Values estimated by a neural network

| crystal | space group | case | theory | result |
|---|---|---|---|---|
| rhombohedral Zn2In3CrO8 | R-3m, #166 | - | ML-r2SCAN+U | in-plane electron effective mass m*_ab 0.28 mₑ |
| Ge/SiGe (21.875% Ge) heterojunction, coherently strained to (001)-oriented Ge | - | - | ML-HSE06 with spin–orbit coupling | predicted band gap E_g of Ge 0.7 eV |
| tetragonal VAu14Al | P4/mmm, #123 | - | ML-r2SCAN | spin polarization P at the Fermi energy 8 % |
| monoclinic SrCa5Se6 | C2/m, #12 | - | ML-r2SCAN+rVV10 and r2SCAN | E_b (hole polaron) 56 meV |
| orthorhombic BaMgNiIn3 | Pmma, #51 | - | ML-r2SCAN | imaginary part of the dielectric constant at a wavelength of 633 nm 25 |
| tetragonal YAgBi2O5 | I4_1/acd, #142 | - | ML-r2SCAN | electron polaron binding energy 80 meV |
| trigonal MgBe2N2 | P-3m1, #164 | - | ML-r2SCAN | ionic dielectric constant 9 |
| Cs2InGaTe4 | Cc | - | ML-r2SCAN+rVV10 | hole effective mass along the c axis 1.2 mₑ |
| trigonal BiGaCF2 | P3m1, #156 | 300 K | ML-r2SCAN | κ_L,c 2.3 W m⁻¹ K⁻¹ |
| Ca4MgNi2Ag | I-4 | - | ML-r2SCAN | interband ε_2 at 1.5 eV 16 |
| orthorhombic SrIr | Cmcm, #63 | - | ML-r2SCAN | CIELAB lightness 70 |
| orthorhombic Er2Ti2Al | Immm, #71 | - | ML-r2SCAN | density of electronic states at ε_F 0.69 per eV per atom |
| tetragonal CaPt2MgSn | P4/nmm, #129 | - | ML-r2SCAN | resistivity × MFP along the best axis 14 ×10⁻¹⁶ Ω m² |
| tetragonal CaS4Ge8 | I4/mmm, #139 | - | ML-r2SCAN | VLT (10 nm film) 26 % |
| Ca2Pd2Zn | Immm | - | ML-r2SCAN | interband ε_2 at 0.5 eV 40 |
| CuAu(101)/TiO2-terminated cubic perovskite-type SrTiO3(001) stack | - | - | ML-r2SCAN+rVV10 | interfacial distance 2.3 Å |